Estimates for ideal, clean interfaces

| formula | functional | remark | work of separation [J/m²] |
|---|---|---|---|
| P63mc InN(10-10) on P42/ncm AuBr(001) | ML-predicted r2SCAN+rVV10 | - | 0.36 |
| tetragonal MoSi2(110)/cubic AgCl(100) | ML-predicted r2SCAN+rVV10 | this method failed a lab check: work of separation | 1.3 |